# A fitted model's guesses (not first-principles results)

Within ML-r²SCAN, Sc9Mg3O2 (P63/mmc, #194) is found to have an interband ε2 (5 eV) of 6.07.
Within ML-r²SCAN, Sc2Ni9Cu (P4/mmm, #123) is found to have an interband ε2 (5 eV) of 7.88.
Within ML-r²SCAN, lithium hexaboride (Pm-3m, #221) is found to have an interband ε2 (5 eV) of 5.84.
YGaGe (P-6m2, #187) was studied in ML-r²SCAN, where its interband ε2 (5 eV) equals 9.5.
Within ML-r²SCAN, ScAu4Zn6 (P-6m2, #187) is found to have an interband ε2 (5 eV) of 4.62.
In3Cu4Si2 (P-1, #2) was studied in ML-r²SCAN, where its interband ε2 (5 eV) equals 5.42.
Within ML-r²SCAN, Zr2CrAg (P4mm, #99) is found to have an interband ε2 (5 eV) of 7.48.
Within ML-r²SCAN, Ba8Al8OsRh7 (Pm) is found to have an interband ε2 (5 eV) of 4.06.
Within ML-r²SCAN, K3Sc5Al9Te3Mo9 (P1, #1) is found to have an interband ε2 (5 eV) of 7.98.
Sr4Ca2Mg12Ge9Au3 (Pm, #6) was studied in ML-r²SCAN, where its interband ε2 (5 eV) equals 5.91.
LuVBi2 (P3m1, #156) was studied in ML-r2SCAN+rVV10, where its interband ε2 (5 eV) equals 10.1.
La3Pd2Ga3 (Cmcm, #63) was studied in ML-r2SCAN+rVV10, where its interband ε2 (5 eV) equals 7.34.
Within ML-r²SCAN, Ni2SiZn9 (P4/mmm, #123) is found to have an interband ε2 (5 eV) of 7.01.
Within ML-r²SCAN, MgPdS (F-43m, #216) is found to have an interband ε2 (5 eV) of 5.82.
Within ML-r²SCAN, Sc4Pd3In (R-3m) is found to have an interband ε2 (5 eV) of 11.8.
Within ML-r²SCAN, La2ScInSn (C2/m, #12) is found to have an interband ε2 (5 eV) of 8.00.
Within ML-r²SCAN, Pt2ZnGa (P4/mmm, #123) is found to have an interband ε2 (5 eV) of 7.18.
Within ML-r²SCAN, MgFe4Ga3 (P4/mmm, #123) is found to have an interband ε2 (5 eV) of 9.7.
CuPd2Zn5 (I4/mmm, #139) was studied in ML-r²SCAN, where its interband ε2 (5 eV) equals 6.38.
SrAu8Ga4 (I4/mmm, #139) was studied in ML-r²SCAN, where its interband ε2 (5 eV) equals 5.01.
Ta2Pt3Zn4 (C2/m, #12) was studied in ML-r²SCAN, where its interband ε2 (5 eV) equals 11.3.
Mg2Pd4Pt2Sb (I4/mmm) was studied in ML-r²SCAN, where its interband ε2 (5 eV) equals 5.66.
Within ML-r²SCAN, NiAuZnSb (F-43m) is found to have an interband ε2 (5 eV) of 7.11.
MgGaAgB2Pd2 (Cmm2) was studied in ML-r²SCAN, where its interband ε2 (5 eV) equals 6.58.
NaLi10Ru56N8 (P42nm) was studied in ML-r²SCAN, where its interband ε2 (5 eV) equals 6.82.
Within ML-r²SCAN, ThSc5Ir4 (P4/mmm, #123) is found to have an interband ε2 (5 eV) of 14.2.
Within ML-r²SCAN, NiIrCuTl (F-43m, #216) is found to have an interband ε2 (5 eV) of 7.55.
Within ML-r²SCAN, WRu (Pmma) is found to have an interband ε2 (5 eV) of 17.0.
Within ML-r²SCAN, BaPdTl (P-62m, #189) is found to have an interband ε2 (5 eV) of 4.61.
Within ML-r²SCAN, GdZnAl (P63/mmc, #194) is found to have an interband ε2 (5 eV) of 9.0.
Within ML-r²SCAN, CaHfNi2Ag (P4/mbm, #127) is found to have an interband ε2 (5 eV) of 5.61.
AcCo2Si (Pca21, #29) was studied in ML-r²SCAN, where its interband ε2 (5 eV) equals 7.29.